Estimates for ideal, clean interfaces

Q: What does estimated r2SCAN+rVV10 give for InGaO3(0001) (P63/mmc)/Ag2BaS2(0001) (P-3m1)?
A: The work of interfacial separation is 0.44 J/m2.

Q: What does estimated r2SCAN+rVV10 give for BeTe(100) (F-43m)/Rb2S(110) (Fm-3m)?
A: The work of interfacial separation is 0.94 J/m2.

Q: What does estimated r2SCAN+rVV10 give for Ta(110) (Im-3m)/CsH(100) (Fm-3m) (remark: this method failed a lab check: work of separation)?
A: The work of interfacial separation is 0.84 J/m2.

Task: estimate the estimated r2SCAN+rVV10 result for MoB(001) (I41/amd)/Ti5Al2C3(0001) (R-3m).
Answer: work of interfacial separation 5.16 J/m2

Task: estimate the estimated r2SCAN+rVV10 result for TbZn(111) (Pm-3m)/YOF(0001) (R-3m) (remark: this method failed a lab check: work of separation).
Answer: work of interfacial separation 0.75 J/m2

Q: What does estimated r2SCAN+rVV10 give for Fd-3m ZrW2(110) on Fm-3m RbI(110) (remark: this method failed a lab check: work of separation)?
A: The work of interfacial separation is 0.74 J/m2.

Q: What does estimated r2SCAN+rVV10 give for CaTi2O4(001) (Cmcm)/VB2(10-12) (P6/mmm)?
A: The work of interfacial separation is 2.32 J/m2.

Q: What does estimated r2SCAN+rVV10 give for I4/mmm Gd2BiO2(101) on Pm-3m FeCo(110)?
A: The work of interfacial separation is 1.87 J/m2.

Q: What does estimated r2SCAN+rVV10 give for V(110) on NiGe(111) (MnP structure) (remark: this method has passed no lab check, and failed one on pairs that react)?
A: The work of separation (WoS) is 4.03 J/m2.

Task: estimate the estimated r2SCAN+rVV10 result for C40-structured TaSi2(0001) covered by K(110) (remark: this method has passed no lab check, and failed one on pairs that react).
Answer: work of separation (WoS) 0.97 J/m2

Task: estimate the estimated r2SCAN+rVV10 result for Rb2O(111) (Fm-3m)/BaZnOS(011) (Cmcm).
Answer: work of interfacial separation 0.64 J/m2

Task: estimate the estimated r2SCAN+rVV10 result for Mo3Ga(111) (Pm-3n)/Ti5Si4(100) (P41212).
Answer: work of interfacial separation 4.89 J/m2

Q: What does estimated r2SCAN+rVV10 give for CuS2(100) (Pa-3)/YSi2(001) (I41/amd)?
A: The work of interfacial separation is 1.56 J/m2.

Task: estimate the estimated r2SCAN+rVV10 result for Fe(111) (Im-3m)/LaRh2(111) (Fd-3m).
Answer: work of interfacial separation 2.77 J/m2

Q: What does estimated r2SCAN+rVV10 give for GaN(11-20) (P63mc)/LiBr(100) (Fm-3m)?
A: The work of interfacial separation is 1.23 J/m2.

Q: What does estimated r2SCAN+rVV10 give for MoP(10-11) (P-6m2)/PdGe(011) (Pnma)?
A: The work of interfacial separation is 2.52 J/m2.

Task: estimate the estimated r2SCAN+rVV10 result for La(0001) (P63/mmc)/ZrNi3(10-10) (P63/mmc).
Answer: work of interfacial separation 3.43 J/m2

Q: What does estimated r2SCAN+rVV10 give for NiSi(011) (Pnma)/Mo(100) (Im-3m)?
A: The work of interfacial separation is 4.54 J/m2.

Q: What does estimated r2SCAN+rVV10 give for Pbam Y4C5(110) on R-3m PdCoO2(01-15)?
A: The work of interfacial separation is 2.89 J/m2.

Task: estimate the estimated r2SCAN+rVV10 result for PtIn2(111) (Fm-3m)/Tc(10-10) (P63/mmc).
Answer: work of interfacial separation 2.76 J/m2

Q: What does estimated r2SCAN+rVV10 give for BaSiO3(001) (P212121)/FeSe2(001) (Pnnm)?
A: The work of interfacial separation is 0.94 J/m2.

Task: estimate the estimated r2SCAN+rVV10 result for YbIn(110) (Pm-3m)/LiO(11-20) (P63/mmc) (remark: this method failed a lab check: work of separation).
Answer: work of interfacial separation 3.59 J/m2

Q: What does estimated r2SCAN+rVV10 give for Au(111) (Fm-3m)/ZnCl2(110) (Pna21) (remark: this method failed a lab check: work of separation)?
A: The work of interfacial separation is 0.49 J/m2.

Task: estimate the estimated r2SCAN+rVV10 result for LaZn5(0001) (P6/mmm)/Cu3Sn(100) (Pmmn).
Answer: work of interfacial separation 2.6 J/m2